| compound | space group | system | functional | CBM depth below vacuum [eV] |
|---|---|---|---|---|
| InSbSi<sub>2</sub>Se<sub>6</sub>(10-10) slab | No. 163 | from the bulk band edges | ML-r²SCAN+rVV10 | 4.60 |
| UAg<sub>2</sub>O<sub>4</sub>(110) slab | No. 55 | from the bulk band edges | ML-HSE06 | 3.90 |
| MnBa<sub>3</sub>Sb<sub>2</sub>S<sub>9</sub>(110) slab | No. 15 | from the bulk band edges | ML-r²SCAN+U | 3.29 |
| CoMnSe<sub>2</sub>O<sub>8</sub>(01-11) slab | No. 164 | from the bulk band edges | ML-HSE06 | 4.70 |
| Bi<sub>2</sub>Si<sub>4</sub>O<sub>11</sub>(001) slab | No. 12 | from the bulk band edges | ML-HSE06 | 0.90 |
| SnBeAg<sub>2</sub>S<sub>4</sub>(110) slab | No. 31 | from the bulk band edges | ML-HSE06 | 4.55 |
| ScMoO3 | F-43m | (211) surface, from the bulk band edges | ML-HSE06 | 1.69 |
| Mn<sub>2</sub>Mg<sub>3</sub>O<sub>7</sub>(011) slab | No. 6 | from the bulk band edges | ML-r²SCAN+U | 4.88 |